Output of a DFT surrogate for possibly hypothetical materials

We ran ML-HSE06 on ordered Hg₀.₅Zn₀.₅F₂ (space group I4₁/a) and found that its estimated electronic band gap is 3.98 eV.

We ran ML-r2SCAN on amorphous Nb57Bi22As21 oxide (remark: a learned potential made the glass) and found that its static dielectric constant is 21.8.

We ran ML-r2SCAN+rVV10 on a-Si₂₃.₈Al₁₁.₇Ca₉.₄O₁₆N₃₉.₁ (remark: a learned potential made the glass) and found that its formation energy E_f is -1.79 eV per atom.

When the (210) surface of Cs2TlIrCl6 (space group Fm-3m) is calculated with ML-r2SCAN+rVV10, the specific surface energy is 0.31 J/m².

When the junction between In₀.₁₈₇₅Al₀.₆₂₅Ga₀.₁₈₇₅As and HgMgTe (56.25% Hg) on CdTe(001) is calculated with ML-HSE06 + SOC (remark: this method failed a lab check), the valence band offset of In₀.₁₈₇₅Al₀.₆₂₅Ga₀.₁₈₇₅As with respect to Hg₀.₅₆₂₅Mg₀.₄₃₇₅Te is 0.28 eV.

We ran ML-r2SCAN with HSE06 band edges on O vacancy in KLiCe2O5 (space group I4/mcm) (remark: further charges may be stable) and found that its donor level (+/0) above E_v is 3.28 eV.

We ran ML-r2SCAN on Zr-As-Li metallic glass (34 at.% As and 26 at.% Li, balance Zr) (remark: a learned potential made the glass) and found that its static dielectric constant is 18.0.

When amorphous Si58Y34Ti8 oxide is calculated with an ML model of a learned potential, the mass density is 3.35 g/cm3.

When Ba₂Ta₂O₇ (space group Cmcm) is calculated with ML-r2SCANh, the ε_∞ is 4.08.

We ran ML-r2SCAN+rVV10 on Rb₂HfO₃ (space group P-3) and found that its formation energy per atom is -2.72 eV per atom.

We ran ML-r2SCAN+rVV10 with HSE06 band edges on P-3m1 MgCl2(0001) on P21/c As2Se3(010) and found that its valence band offset of MgCl₂ with respect to As₂Se₃ is -3.39 eV.

When Pb2BiScO6 (space group P21/c) is calculated with ML-r2SCAN+rVV10, the average lattice thermal conductivity κ_L at 300 K without isotope scattering (Boltzmann transport equation, r2SCAN) is 1.59 W/(m·K).

We ran ML-r2SCAN on Ba₂YAuO₆ (space group Fm-3m) and found that its average lattice thermal conductivity κ_L at 300 K without isotope scattering (Boltzmann transport equation, r2SCAN) is 5.1 W/(m·K).

We ran ML-r2SCAN+rVV10 on monolayer GaSe on PtTe and found that its rigid work of separation is 0.28 J/m².

We ran ML-r2SCAN on crystalline V3Hf on amorphous Al2O3 with 7 O/nm² between them (remark: a learned potential made the glass; this method failed a lab check) and found that its Φ_m,eff is 3.50 eV.

We ran ML-r2SCAN on aluminum(I) oxide (Al₂O) (space group P4₂/mnm) and found that its modulus of rigidity is 53 GPa.

We ran ML-r2SCAN+U+rVV10 on W4PCl11 (space group P1) and found that its m_e* is 10.7 m0.

We ran ML-r2SCAN with HSE06 band edges on a K/SiGe(001) Schottky contact (remark: this method failed a lab check) and found that its n-SBH is 0.86 eV.

We ran ML-PBE0 on N on O's site in La2O3 (space group P-3m1) (remark: further charges may be stable) and found that its acceptor level (0/-) above E_v is 2.50 eV.

We ran ML-r2SCAN on the (010) surface of ThScNi (space group Ima2) and found that its work function φ is 3.04 eV.

We ran ML-HSE06 on a learned potential's paths on N migration by the vacancy mechanism in Ba3Sr21Cr8N32 (space group Pmn21) (charge: -3, path: the easiest) and found that its E_m is 1.39 eV.

We ran ML-r2SCAN+rVV10 on a cubic ScAl₃(110)/tetragonal AlGaAs₂(100) [zincblende (110)] junction, fit 4 (remark: this method failed a lab check) and found that its work per unit area to separate the interface into two free surfaces is 1.68 J/m².

We ran ML-r2SCAN on Cd₂HfS₄ (space group P4₁22) and found that its m_e* is 0.40 m0.

When SrAu₄Al (space group Cmcm) is calculated with ML-r2SCAN, the electron-phonon resistivity at 300 K is 26.3 μΩ·cm.

When Sr migration by the vacancy mechanism in Sr9Si2Sn3Mo4O13 (space group P1) (charge: 2, path: the easiest) is calculated with ML-r2SCAN on a learned potential's paths, the E_m is 1.23 eV.

When a monoclinic LuNbO₄(010)/X₁-La₂SiO₅(10-1) junction is calculated with ML-r2SCAN+rVV10 (remark: this method failed a lab check), the work per unit area to separate the interface into two free surfaces is 1.11 J/m².

When a-Se-As-Te (17 at.% As and 13 at.% Te, balance Se) is calculated with an ML model of a learned potential, the mass density is 4.44 g/cm3.

When tephroite (manganese orthosilicate) is calculated with ML-r2SCAN+U, the m_e* is 0.44 m0.

When the (10-1) surface of Nb₁₂MoO₃₃ (space group C2) is calculated with ML-r2SCAN+rVV10, the ionization potential is 6.44 eV.

We ran ML-r2SCAN on a dilute Si solute in Ag (space group Fm-3m) and found that its ΔH_sol (elemental solute reference) is 0.88 eV.

When the junction between MgZnO (6.25% Mg) and InGaN (18.75% In) on In₀.₃₇₅Ga₀.₆₂₅N(0001) is calculated with ML-HSE06 + SOC (remark: this method failed a lab check), the conduction band offset of In₀.₁₈₇₅Ga₀.₈₁₂₅N with respect to Mg₀.₀₆₂₅Zn₀.₉₃₇₅O is -0.24 eV.

When Lu₂MoGeO₈ (space group I-4) is calculated with ML-r2SCAN, the formation energy per atom is -2.87 eV per atom.